Estimates for ideal, clean interfaces

surrogate r2SCAN+rVV10 run on Os(0001) on Ti-ended TiB2(0001) (aluminium diboride structure) (remark: this method has passed no lab check, and failed one on pairs that react) finished: W_sep = 6 J m⁻²
surrogate r2SCAN+rVV10 run on Pnma BaCeO3(001) on C2/m SrBi2O4(100) finished: W_sep = 0.5 J m⁻²
surrogate r2SCAN+rVV10 run on hexagonal YGa₂(10-11)/cubic LaSe(100) stack finished: W_sep = 1.2 J m⁻²
surrogate r2SCAN+rVV10 run on orthorhombic ScGe(111)/α-BaCu₂Se₂(001) stack (remark: this method failed a lab check: work of separation) finished: W_sep = 1.6 J m⁻²
surrogate r2SCAN+rVV10 run on Im-3 CoSb3(110) on Pm-3m Na3OCl(110) finished: W_sep = 1.2 J m⁻²
surrogate r2SCAN+rVV10 run on Ce(111) on CoSi(110) (FeSi structure) (remark: this method has passed no lab check, and failed one on pairs that react) finished: W_sep = 3.2 J m⁻²
surrogate r2SCAN+rVV10 run on Au(111)/scheelite-structured SrMoO₄(112) (remark: this method failed a lab check: a work of adhesion's change between two substrates) finished: W_sep = 0.5 J m⁻²
surrogate r2SCAN+rVV10 run on I4/mmm Pa(110) on P212121 BaGeO3(001) (remark: this method failed a lab check: work of separation) finished: W_sep = 1.4 J m⁻²
surrogate r2SCAN+rVV10 run on Pm-3m PdCu3(100) on Pa-3 CoS2(100) finished: W_sep = 2.1 J m⁻²
surrogate r2SCAN+rVV10 run on tetragonal PdHg(110)/trigonal Sm₂O₂S(0001) stack (remark: this method failed a lab check: work of separation) finished: W_sep = 0.7 J m⁻²
surrogate r2SCAN+rVV10 run on P63/mmc Ti2AlN(0001) on Pm-3m TbHg(111) finished: W_sep = 3.2 J m⁻²
surrogate r2SCAN+rVV10 run on cubic Ir(100)/tetragonal InGaAs₂(001) [zincblende (100)] stack (remark: this method failed a lab check: work of separation) finished: W_sep = 3.3 J m⁻²